Rough figures, taken from calculations and perturbed at random

1. GaP (F-43m), Sc_Ga–V_Ga pair with charge -3, zinc-blende: approximate r2SCAN migration enthalpy (in all three dimensions) 1.95 eV
2. 4H-SiC, complex of a Ge atom occupying a Si site and P in place of one Si atom: approximate HSE06 energy gain upon Ge_Si(0) + P_Si(+1) → Ge_Si–P_Si(+1) -0.06 eV
3. germanium, As_Ge-C_Ge complex: approximate HSE06 binding energy with pair and constituents neutral -0.18 eV
4. HfO2 (Pca21), Si occupying one Hf site paired with the Si-on-Hf substitution at nearest-neighbour distance: approximate HSE06 energy released by the reaction Si_Hf(0) + Si_Hf(0) → Si_Hf–Si_Hf(0) 1.03 eV
5. corundum (Al2O3), Hf_Al substitution: approximate HSE06 transition level for 0/-1 relative to the VBM 7.88 eV
6. monoclinic ZrO2 (P21/c), scandium substituting for zirconium paired with a fluorine atom at an interstitial site: approximate HSE06 (remark: Sc_Zr–F_i(0) can rearrange into a lower defect; the host may rearrange around Sc_Zr–F_i(0); Sc_Zr–F_i can rearrange into a lower defect; the host may rearrange around F_i(0); F_i can rearrange into a lower defect) fixed-charge binding energy for Sc_Zr(0) + F_i(0) → Sc_Zr–F_i(0) 1.07 eV
7. diamond cubic Si (Fd-3m), nearest-neighbour pair of P occupying one Si site and P at a site normally held by Si: approximate HSE06 neutral complex dissociation energy 0.72 eV
8. beta-Ga2O3 (C2/m), Si_Ga substitution beside Hf replacing a Ga atom: approximate HSE06 complex binding energy with E_F at the conduction band's bottom -0.46 eV
9. bulk 2H-WSe2, vacancy of Se next to a vacancy of Se: approximate HSE06 binding energy, neutral complex from neutral partners 0.98 eV
10. zinc-blende InP (F-43m), nearest-neighbour pair of C on the P sublattice and substitutional Se on the P site: approximate HSE06 energy released by the reaction C_P(-1) + Se_P(+1) → C_P–Se_P(0) 0.46 eV
11. wurtzite GaN, nearest-neighbour pair of O occupying one N site and a single N vacancy: approximate HSE06 complex binding energy, O_N(+1) + v_N(+1) → O_N–v_N(+2) -0.77 eV
12. wurtzite ZnO (P63mc), substitutional fluorine on the oxygen sublattice next to nitrogen on the oxygen site: approximate HSE06 charge-conserving binding energy for F_O(+1) + N_O(-1) → F_O–N_O(0) 0.35 eV
13. ZrSiO4 (I41/amd), Al on Si's site: approximate HSE06 +1/0 level relative to the VBM 0.39 eV
14. YOF, interstitial Ta atom [+2], rhombohedral, unpaired electrons: 1: approximate r2SCAN (remark: In r2SCAN the search met a form with two or more host atoms on other elements' sites, 2.2 eV under the path's top) rate-limiting migration barrier (within the (0 0 1) plane) 3.96 eV
15. CaF2 (Fm-3m), Pd migration by the interstitial mechanism, fluorite-type, charge 0: approximate HSE06 activation energy for migration (in all three dimensions) 0.92 eV
16. wurtzite AlN, Be_Al-Sc_Al complex: approximate HSE06 binding energy for all-neutral constituents 0.14 eV